Surrogate-model predictions

We ran ML-estimated HSE06 on substitutional Nb on the Sn site in the first coordination shell of the S-on-O substitution in rutile SnO2 (remark: shallow levels aren't counted) and found that its ε(+5/+3) measured down from the conduction band edge is 2.17 eV.

When Al at a site normally held by Hf in the first coordination shell of Sn at a site normally held by Hf in polar orthorhombic HfO2 is calculated with estimated HSE06, the binding energy (attraction positive) for Al_Hf(-1) + Sn_Hf(-2) → Al_Hf–Sn_Hf(-3) is 0.18 eV.

When migration of interstitial Ni in Y2O3 (Ia-3) (bixbyite, charge +1) is calculated with ML-r2SCAN, the migration enthalpy is 0.88 eV.

When Li in place of one Si atom paired with a F_i interstitial in α-quartz SiO2 is calculated with ML-estimated HSE06, the defect-pair binding energy for Li_Si(-3) + F_i(-1) → Li_Si–F_i(-4) is -1.56 eV.

When the nearest-neighbour pair of Ti on the Si sublattice and a single Mn interstitial in β-Si3N4 is calculated with ML-predicted HSE06 (remark: shallow levels aren't counted), the thermodynamic 0/-1 level above the valence band is 3.77 eV.

When Ti at a site normally held by Al with a single Cu interstitial as its nearest neighbour in α-Al2O3 is calculated with estimated HSE06 (remark: shallow levels aren't counted), the ε(0/-2) above the valence band maximum is 7.6 eV.

We ran estimated HSE06 on the 1NN complex of N at a site normally held by Si with the Cr_i defect in 4H-SiC and found that its binding energy with pair and constituents neutral is 2.58 eV.

When Si at a B site beside Ba on the B site in cubic BN is calculated with surrogate HSE06, the binding energy at E_F = the valence band's top is -0.17 eV.

When the Hf-on-Al substitution with one Cu atom in place of a host Al atom as its nearest neighbour in rhombohedral LaAlO3 is calculated with ML-predicted HSE06, the fixed-charge binding energy for Cu_Al(-1) + Hf_Al(+1) → Cu_Al–Hf_Al(0) is 0.3 eV.

We ran estimated HSE06 on a complex of Ti occupying one Zr site and a single Na atom replacing Zr at nearest-neighbour separation in monoclinic ZrO2 (remark: shallow levels aren't counted) and found that its thermodynamic charge transition level (-1/-3) from the valence band is 1.7 eV.

When a N atom at an interstitial site beside a missing C atom in C (Fd-3m) is calculated with surrogate HSE06, the binding energy of the 0 complex is 6.55 eV.

We ran ML-HSE06 on Te replacing a N atom beside Si at an Al site in wurtzite AlN (P63mc) (remark: shallow levels aren't counted) and found that its (+2/+1) level measured from the valence band maximum is 4.25 eV.

We ran surrogate HSE06 on a complex of Pd at a site normally held by Si and a vacancy left by a missing Si atom at nearest-neighbour separation in diamond cubic Si (Fd-3m) (remark: shallow levels aren't counted) and found that its (-1/-2) level measured from the valence band maximum is 0.82 eV.

We ran ML-predicted HSE06 on the 1NN complex of H at an interstitial site with one Li atom in an interstitial position in zinc-blende GaAs and found that its binding energy with the Fermi level at the valence band's top is -0.23 eV.

We ran surrogate HSE06 on Al on Hf's site next to interstitial F in Hf0.5Zr0.5O2 in hafnia's polar orthorhombic form, with Hf and Zr in alternate (001) planes and found that its binding energy (Fermi level at mid-gap) is 0.2 eV.

When a complex of a nitrogen atom occupying an antimony site and zirconium at a gallium site in zinc-blende GaSb is calculated with estimated HSE06 (remark: shallow levels aren't counted), the energy of the +1/0 transition above the valence band top is 0.6 eV.

When the nearest-neighbour pair of the Cr interstitial and Sr at a site normally held by In in bixbyite In2O3 (Ia-3) is calculated with ML-estimated HSE06, the Fermi-level-dependent binding energy at the conduction band's bottom is 0.67 eV.

We ran ML-predicted HSE06 on the 1NN complex of the Ba_Al substitutional defect with S occupying one As site in zinc-blende AlAs (F-43m) and found that its energy lowering upon pairing, Ba_Al(-1) + S_As(+1) → Ba_Al–S_As(0) is 1.06 eV.

When Y on Ga's site next to interstitial Na in wurtzite GaN (P63mc) is calculated with estimated HSE06, the binding energy (positive if they attract) (Y_Ga(0) + Na_i(+1) → Y_Ga–Na_i(+1)) is 0.12 eV.

We ran ML-r2SCAN on P_int in charge state -1 in MoS2 (bulk 2H) and found that its migration barrier is 0.97 eV.

We ran ML-HSE06 on one Be atom in an interstitial position in the first coordination shell of substitutional Zr on the Be site in wurtzite BeO (remark: shallow levels aren't counted) and found that its transition level below conduction band (-2/-3) is 0.09 eV.

When the Cu_Ti-Mo_Ti complex in antiferrodistortive SrTiO3 is calculated with surrogate HSE06, the fixed-charge binding energy (q = +2) is 0.11 eV.

We ran ML-estimated r2SCAN on As_O + V_O complex in the +1 charge state in litharge-type SnO and found that its long-range migration barrier is 1.65 eV.

When a complex of Sb substituting for Ge and a Li atom at an interstitial site in germanium is calculated with ML-predicted HSE06 (remark: shallow levels aren't counted), the thermodynamic charge transition level (+2/0) from the valence band is 0.64 eV.

We ran ML-estimated HSE06 on a nearest-neighbor pair of In substituting for Cu and In on the Cu site in cuprite Cu2O and found that its complex binding energy, In_Cu(0) + In_Cu(0) → In_Cu–In_Cu(0) is 0.09 eV.

When a complex of the Mo-on-Ga substitution and a vacancy on the Ga sublattice at nearest-neighbour separation in β-Ga2O3 is calculated with estimated HSE06, the binding energy (positive if they attract) (Mo_Ga(+2) + v_Ga(-1) → Mo_Ga–v_Ga(+1)) is 2.12 eV.